Predictions of a model fitted to DFT for known or invented materials (not simulated directly)

According to ML-r²SCAN, Sr2LaZn in Cmcm has a states at the Fermi level of 0.8 per eV per atom. According to ML-r²SCAN, PbOGa2 in P4/mmm has a states at the Fermi level of 0.30 per eV per atom. At the ML-r²SCAN level, Y2Cu5SbAs4 in P1 shows a states at the Fermi level of 0.09 per eV per atom. According to ML-r²SCAN, Tm2Zn4GaSi in P-3m1 has a states at the Fermi level of 0.25 per eV per atom. According to ML-r²SCAN, MoSc in I4/mmm has a states at the Fermi level of 0.8 per eV per atom. At the ML-r²SCAN level, Cr4AuGaC2 in P-6m2 shows a states at the Fermi level of 0.39 per eV per atom. According to ML-r²SCAN, Ac2TlGe2 in P4/mbm has a states at the Fermi level of 0.48 per eV per atom. At the ML-r²SCAN level, In3Zr3FeGa2 in P-62m shows a states at the Fermi level of 0.44 per eV per atom. At the ML-r²SCAN+rVV10 level, Ba2RhC in R3 shows a states at the Fermi level of 0.7 per eV per atom. According to ML-r²SCAN, YLu8Mg7In4Ga4 in C2 has a states at the Fermi level of 0.42 per eV per atom. According to ML-r²SCAN+U, Ba3Os2BiO9 in P-3m1 has a states at the Fermi level of 0.21 per eV per atom. At the ML-r²SCAN level, NaSr6AgPt2O12 in I4/mmm shows a states at the Fermi level of 0.36 per eV per atom. According to ML-r²SCAN, Ga4IrCu in I422 has a states at the Fermi level of 0.29 per eV per atom. At the ML-r²SCAN level, Sr18Zr5Ge6N5 in P4/mmm shows a states at the Fermi level of 0.27 per eV per atom. According to ML-r²SCAN, CoRuB2 in Cmcm has a states at the Fermi level of 0.38 per eV per atom. According to ML-r²SCAN, ZrRhP in Pnma has a states at the Fermi level of 0.07 per eV per atom. According to ML-r²SCAN, RhMo3MgB3 in Pmmm has a states at the Fermi level of 0.42 per eV per atom. At the ML-r²SCAN level, Sc2MgSi in P4/mmm shows a states at the Fermi level of 0.56 per eV per atom. According to ML-r²SCAN, LaNiZnAs2 in P4/nmm has a states at the Fermi level of 0.28 per eV per atom. According to ML-r²SCAN+rVV10, Ba6Cu2P in C2/m has a states at the Fermi level of 0.64 per eV per atom. According to ML-r²SCAN, TiCo2Ge in R3 has a states at the Fermi level of 0.14 per eV per atom. According to ML-r²SCAN, Ca2LaV4Mg2 in P6_3mc has a states at the Fermi level of 0.8 per eV per atom. According to ML-r²SCAN, SrHfTi7Au15 in P2_1/m has a states at the Fermi level of 0.47 per eV per atom. According to ML-r²SCAN+U, Y3EuMn4O12 in Pmm2 has a states at the Fermi level of 0.23 per eV per atom. At the ML-r²SCAN+rVV10 level, Tl6Pd7Se5 in P4/nmm shows a states at the Fermi level of 0.34 per eV per atom. At the ML-r²SCAN+rVV10 level, Ti3PSe3 in R3m shows a states at the Fermi level of 0.41 per eV per atom. At the ML-r²SCAN level, PdPt5Si2 in P-3m1 shows a states at the Fermi level of 0.30 per eV per atom. At the ML-r²SCAN level, Mn4GaInC2 in P1 shows a states at the Fermi level of 0.35 per eV per atom. According to ML-r²SCAN, La3Au3Zn in C2/m has a states at the Fermi level of 0.8 per eV per atom. At the ML-r²SCAN level, PdCo8 in I4/mmm shows a states at the Fermi level of 0.69 per eV per atom. According to ML-r²SCAN, BaAg3Ga2 in C2/m has a states at the Fermi level of 0.45 per eV per atom. According to ML-r²SCAN, Sr3Zr3Cu23Ge4Se10 in R3 has a states at the Fermi level of 0.20 per eV per atom.